| Formula | Symmetry | Functional | R at the reflectance dip [%] |
|---|---|---|---|
| Zr3Pd2Zn | P4mm | ML-r²SCAN | 49.9 |
| Y3Mg3Pd2Cu | P-62m | ML-r²SCAN | 47.6 |
| ZrV6Ga | Cmmm, orthorhombic | ML-r²SCAN | 51.4 |
| Y2Mg2Ta5Ge5Pd4 | R3, rhombohedral | ML-r²SCAN | 45.2 |
| MgPd2AgSi | P4/nmm, tetragonal | ML-r²SCAN | 47.7 |
| LaYPd2Si2 | P-3m1, trigonal | ML-r²SCAN | 26.7 |
| Ca2Zr3Sc3Ti8 | R-3m, rhombohedral | ML-r²SCAN | 50.7 |
| Ca2CuGa3Bi4 | P-4m2 | ML-r²SCAN | 53.7 |
| Fe2ZrSn | Fm-3m | ML-r²SCAN | 40.6 |
| Sc7Ti4Co9 | P4/mmm, tetragonal | ML-r²SCAN | 45.7 |
| Sc4Ag33Pd4 | C2/m, monoclinic | ML-r²SCAN | 57.1 |
| Ca9Hf2Al3Ga3Si9 | Pm, monoclinic | ML-r²SCAN | 42.4 |